At the ML-r²SCAN+rVV10 with HSE06 band edges level, Cu3Au(111) on PbF2(111) (fluorite structure) shows an electron barrier of 2.41 eV.
At the ML-r²SCAN+rVV10 with HSE06 band edges level, the CoAl(110)/CaF2(111) (fluorite type) interface shows an electron barrier of 3.54 eV.
At the ML-r²SCAN+rVV10 with HSE06 band edges level, Cu(111) on Li3PO4(010) (lithiophosphate structure) shows an electron barrier of 4.43 eV.
According to ML-r²SCAN+rVV10 with HSE06 band edges, Co(0001) on Zr-ended CaZrO3(010) (orthorhombic perovskite structure) has an electron barrier of 2.32 eV.
According to ML-r²SCAN+rVV10 with HSE06 band edges, the Zr(0001)/AlF3(11−20) (rhombohedral trifluoride type) interface has an electron barrier of 2.95 eV.
At the ML-r²SCAN+rVV10 with HSE06 band edges level, the Li(110)/Al2O3(0001) (corundum structure) interface shows an electron barrier of 2.67 eV.
At the ML-r²SCAN+rVV10 with HSE06 band edges level, the Bi(0001)/LaAlO3(11−20) (rhombohedral perovskite type) interface shows an electron barrier of 1.85 eV.
According to ML-r²SCAN+rVV10 with HSE06 band edges, the Sb(0001)/HfSiO4(100) (zircon type) interface has an electron barrier of 2.67 eV.